Values estimated by a neural network (not simulated directly).

When RhTe/CdTe(110) is calculated with ML-r²SCAN, the interface energy per unit area is 0.4 J m⁻².
We ran ML-r²SCAN on ErAu/ZnO(10-10) and found that its interface energy per unit area is -3.7 J m⁻².
We ran ML-r²SCAN on NiSb2 on InP(001) and found that its interface energy per unit area is 0.8 J m⁻².
We ran ML-r²SCAN on YGa₆/AlGaN₂(0001) and found that its interface energy per unit area is 1.0 J m⁻².
We ran ML-r²SCAN on NbSi2 on AlGaN2(000-1) and found that its interface energy per unit area is 1.7 J m⁻².
When NbNi₃/BAs(001) is calculated with ML-r²SCAN, the interface energy per unit area is 1.1 J m⁻².
We ran ML-r²SCAN on Au₂Pb/AlGaSb₂(110) and found that its interface energy per unit area is 0.3 J m⁻².
We ran ML-r²SCAN on YGa/BeTe(001) and found that its interface energy per unit area is -0.6 J m⁻².